# Properties predicted by machine learning for materials that may not exist (not calculations)

We ran ML-r²SCAN on Fe5Si3 on a Ge(100) substrate and found that its interface energy is 1.85 J/m².
We ran ML-r²SCAN on Rh on a N-terminated diamond(100) substrate and found that its interface energy is 4.15 J/m².
We ran ML-r²SCAN on NbCrN on a CdZnTe2(001) substrate and found that its interface energy is 0.31 J/m².
We ran ML-r²SCAN on RhO2 on a ZnTe(001) substrate and found that its interface energy is -1.25 J/m².